Estimates, from a fitted model

# ML-estimated elastic constant C13 [GPa]; ML-estimated total thermal conductivity [W/(m K)]; ML-estimated volume per atom [Å³ per atom]
Mg2RuSe4 (I4/mmm): 39.7, 1.48, 21.8
F2: 2.73, 2.33, 15.15
V5GeC2: 130, 18.3, 11.44
MnI4: 8.4, 0.94, 38.9
PtCaCl6 (#148): 13.3, 1.26, 25.4
Se0.9S0.1 (#148): 17.0, 1.07, 27.3
RbP3: 9.4, 1.89, 29.1
GaN0.97O0.03: 103, 81, 11.45
Sr(HO)2: 10.4, 8.1, 11.96
CaBaF4: 47.0, 3.33, 16.40
ScO2: 113, 11.3, 10.66
MoLiKO4: 20.8, 1.95, 16.47
GaN0.98O0.02: 103, 95, 11.45
IrNi10Yb4: 89, 13.2, 14.17
Sc2N: 45.2, 25.0, 15.72
Pr0.9Nd0.1: 16.7, 8.1, 34.6
Mg0.9Al0.1: 24.5, 56, 22.5
Ti0.3Zr0.7B1.97: 110, 96, 9.74
RuNiCl6: 12.3, 1.79, 22.3
Mn0.7Pt0.3F4: 20.2, 1.90, 12.46
InAsS4: 22.3, 2.06, 24.7
Hf2YFe: 60, 9.9, 21.3
V2H5: 65, 24.4, 6.27